A fitted model's guesses for known or invented materials (not simulated directly).

## V3Sn in contact with ZnSe (110)
ML-r2SCAN results
interfacial energy γ: 0.87 J/m²

## Al host with H solute at T = 450 K
ML-r2SCAN results
free energy of solute segregation to grain boundaries: -0.21 eV

## crystalline Ir3Ta on HfO2
ML-r2SCAN results
remark: a learned potential made the glass
unrelaxed W_sep: 3.21 J/m²

## PbSiC2 [P-4m2], neutral Pb vacancy, Pb-rich
ML-r2SCAN results
formation energy: 2.06 eV

## UCaRb2Te4 [P2/m, monoclinic]
ML-r²SCAN+rVV10 results
rigidity modulus: 15.7 GPa

## Ru5Zn5La2Ca8 [R3m, rhombohedral]
ML-r2SCAN results
predicted bandgap: 0.00 eV

## In0.1875Al0.5Ga0.3125Sb/GaP0.375Sb0.625 on InP(110)
ML-HSE06+SOC results
remark: this method failed a lab check
barrier height for electrons going from In0.1875Al0.5Ga0.3125Sb to GaP0.375Sb0.625: -0.05 eV

## Ca2Ta3Te2Mo3 [Cc, monoclinic]
ML-r2SCAN results
unscreened plasma frequency: 2.38 eV